README: all listed values are machine-learned estimates of what the stated method would give and should not be cited as calculations or measurements. Some random noise has been added.

The ML-predicted r2SCAN work of separation (relaxed separated slabs minus the joined interface, per unit area, with the impurity on its preferred side) for Pt(111) deposited over B at 0.89 monolayer coverage on antifluorite-type Li2O(111) (remark: not checked against measurements) is 1.08 J/m².
The value we adopt for the ML-predicted r2SCAN interfacial work of separation of a layer of CoAl(110) on a substrate of rhombohedral MoB2-type MoB2(01-12) with 6.2e14 P atoms per square centimetre sandwiched between them (remark: not checked against measurements) is about 2.1 J/m2.
The ML-predicted r2SCAN prediction for the relaxed adhesion energy (work per area to split the interface, minimized over which surface keeps the impurity) of a film of Sn(100) on V-ended cubic perovskite-type SrVO3(001) with N at a dose of 2.7e14 cm^-2 at the interface (remark: not checked against measurements) is 0.64 J/m².
ML-predicted r2SCAN predicts the work of separation for Ni(111) bonded to Y2SiO5(-111) (X2 oxyorthosilicate structure) with 7.9e14 atoms/cm² of Zr in between (remark: not checked against measurements) to be about 1.8 J/m2.
Going by ML-predicted r2SCAN, the work of separation after relaxation for the Nb(110)/anti-CdI2-type Ta2C(0001) stack with 3.0 atoms/nm² of F between the layers (remark: not checked against measurements) should be about 3.5 J/m2.
For the Cd(0001)-on-B-ended AlB2(0001) (aluminium diboride structure) interface carrying F at 1.8 atoms per nm² (remark: this method has passed no lab check, and failed one on pairs that react), the ML-predicted r2SCAN+rVV10 relaxed separation energy per unit area is about 1.00 J/m2.
Our ML-predicted r2SCAN estimate of the impurity-modified work of separation for the Ni(111)/Ta-ended ε-TaN-type TaN(0001) interface with C at a coverage of 0.15 ML (remark: not checked against measurements) is 5.7 J/m².
Q: What is the ML-predicted r2SCAN+rVV10 work of separation (relaxed separated slabs minus the joined interface, per unit area, with the impurity on its preferred side) for the Ag(001)-on-TiSi2(111) (C49 structure) interface carrying a sheet density of 3.9e14 F atoms per cm² (remark: this method has passed no lab check, and failed one on pairs that react)? A: 1.3 J/m2.
[ML-predicted r2SCAN+rVV10] The interfacial work of separation (both surfaces relaxed, impurity retained by the one that binds it more strongly) for a layer of Nb(110) on a substrate of delafossite-type PtCoO2(01-12) with 11.6 atoms/nm² of Cl sandwiched between them (remark: this method has passed no lab check, and failed one on pairs that react) is about 0.5 J/m2.
Within the ML-predicted r2SCAN+rVV10 approximation, the relaxed separation work (lower of the values for leaving the impurity on the film or on the substrate) for aluminium diboride-type ScB2(10-11) covered first with Cl at a coverage of 1.22 ML and then with In(101) (remark: this method has passed no lab check, and failed one on pairs that react) takes the value 1.4 J/m².
The film-substrate work of separation (including relaxation, with the impurity remaining on the surface where it is more stable) obtained with ML-predicted r2SCAN+rVV10 for the Mo(110)-on-Co2Si-type Ni2Si(100) interface carrying O at a dose of 1.3e15 cm^-2 (remark: this method has passed no lab check, and failed one on pairs that react) is 1.33 J/m2.
The value we adopt for the ML-predicted r2SCAN work of separation (relaxed, with the impurity staying on whichever surface gives the lower energy) of the Tl(0001)/rock salt-type ZrC(001) interface with Mn at a dose of 5.8e14 cm^-2 (remark: not checked against measurements) is 1.7 J/m2.
Note on the Os(0001)/B-ended NbB2(0001) (aluminium diboride structure) interface after the addition of a sheet density of 5.2e14 C atoms per cm² (remark: this method has passed no lab check, and failed one on pairs that react): interfacial work of separation (both surfaces relaxed, impurity retained by the one that binds it more strongly) with ML-predicted r2SCAN+rVV10 is about 3.0 J/m2.
Within the ML-predicted r2SCAN+rVV10 approximation, the work of separation (relaxed, with the impurity staying on whichever surface gives the lower energy) for Co(0001) bonded to Y2SiO5(-111) (X2 oxyorthosilicate structure) with H at an areal density of 10.6 nm^-2 in between (remark: this method failed a lab check: a work of adhesion's change between two substrates) takes the value 0.8 J/m2.
